Values estimated by a neural network for known or invented materials (not simulated directly).

When Mg2EuNaF8 (I422) is calculated with ML-r2SCAN, the estimated energy band gap is 0.9 eV.

We ran ML-r2SCAN on AgPtMgBa (P321) and found that its estimated energy band gap is 0.0 eV.

We ran ML-r2SCAN on AcSiBO5 (Pmn21) and found that its estimated energy band gap is 6.0 eV.

When Fe2Re3B (P63/mmc) is calculated with ML-r2SCAN, the estimated energy band gap is 0.0 eV.

We ran ML-r2SCAN+rVV10 on Au2CuSr (P4/nmm) and found that its estimated energy band gap is 0.0 eV.

When Mg3InH2 (P4mm) is calculated with ML-r2SCAN, the estimated energy band gap is 0.0 eV.

We ran ML-r2SCAN+rVV10 on Ho2(SO4)3 (P2/c) (remark: 4f levels left out) and found that its estimated energy band gap is 6.5 eV.

We ran ML-r2SCAN on ZnPt3B (C2/m) and found that its estimated energy band gap is 0.0 eV.